At the ML-r2SCAN+rVV10 level, the (113) facet of Mg5P2Te2 (space group P-4m2, tetragonal) (from the bulk band edges) shows an ionisation energy of 5.2 eV.
At the ML-HSE06 level, the (0001) facet of NaAcO2 (space group R-3m, rhombohedral) (from the bulk band edges) shows an ionisation energy of 3.7 eV.
At the ML-r2SCAN+rVV10 level, the (10-12) surface of Ca2Sc2AlGaS8 (space group Imma) (from the bulk band edges) shows an ionisation energy of 6.1 eV.
At the ML-r2SCAN+rVV10 level, the (112) facet of CuIn3P2Te2 (space group P-4m2, tetragonal) (from the bulk band edges) shows an ionisation energy of 4.8 eV.
According to ML-r2SCAN, the (010) surface of Al(SeH)Se (space group Pca21) (from the bulk band edges) has an ionisation energy of 6.2 eV.
At the ML-r2SCAN level, the (010) facet of Zn3W2O9 (space group P2_1/m, monoclinic) (from the bulk band edges) shows an ionisation energy of 7.3 eV.
At the ML-r2SCAN+rVV10 level, the (010) facet of SrIn2Se4 (space group Cccm, orthorhombic) (from the bulk band edges) shows an ionisation energy of 4.6 eV.
At the ML-HSE06 level, the (010) facet of Cs3TlO3 (space group P2_1/c, monoclinic) (from the bulk band edges) shows an ionisation energy of 3.7 eV.
According to ML-r2SCAN+rVV10, the (111) facet of Sr2HfSe4 (space group Pbam, orthorhombic) (from the bulk band edges) has an ionisation energy of 4.4 eV.
According to ML-r2SCAN+rVV10, the (100) surface of Y2Se3 (space group Pnma) (from the bulk band edges) has an ionisation energy of 5.8 eV.
According to ML-HSE06, the (001) facet of Mg3Mn2C5O10 (space group P1, triclinic) (from the bulk band edges) has an ionisation energy of 6.5 eV.
According to ML-HSE06, the (010) facet of double perovskite Ca2MgWO6 (from the bulk band edges) has an ionisation energy of 8.0 eV.
According to ML-r2SCAN, the (001) surface of Na5Nb5Mo2W3O30 (space group P-421m) (from the bulk band edges) has an ionisation energy of 6.6 eV.
At the ML-r2SCAN+rVV10 level, the (010) facet of Ga2Te2S (space group Imm2, orthorhombic) (from the bulk band edges) shows an ionisation energy of 5.8 eV.
According to ML-HSE06, the (11-22) facet of Zr2N2Se (space group P6_3/mmc, hexagonal) (from the bulk band edges) has an ionisation energy of 4.7 eV.
According to ML-HSE06, the (0001) surface of GeSi3 (space group R3m) (from the bulk band edges) has an ionisation energy of 5.0 eV.
According to ML-HSE06, the (-111) facet of InPO4·H2O (space group P-1, triclinic) (from the bulk band edges) has an ionisation energy of 8.8 eV.
At the ML-r2SCAN+rVV10 level, the (110) facet of Tl2LaAcSe4 (space group P2/m, monoclinic) (from the bulk band edges) shows an ionisation energy of 4.6 eV.
According to ML-r2SCAN+U, the (2-1-14) surface of CaSbAsO6 (space group P-31c) (from the bulk band edges) has an ionisation energy of 8.1 eV.
According to ML-r2SCAN, the (011) facet of Rb3ZnB5O10 (space group P2_1/c, monoclinic) (from the bulk band edges) has an ionisation energy of 5.6 eV.
According to ML-HSE06, the (010) facet of Na3SnGe2P3 (space group Cm, monoclinic) (from the bulk band edges) has an ionisation energy of 4.2 eV.
At the ML-r2SCAN level, the (011) facet of Cs2LiAlP2 (space group Ibam, orthorhombic) (from the bulk band edges) shows an ionisation energy of 3.2 eV.
According to ML-r2SCAN+U, the (10-11) surface of TiGeO3 (space group R-3) (from the bulk band edges) has an ionisation energy of 5.4 eV.
According to ML-r2SCAN+rVV10, the (010) facet of Rb2SiO3 (space group P2_1/c, monoclinic) (from the bulk band edges) has an ionisation energy of 3.8 eV.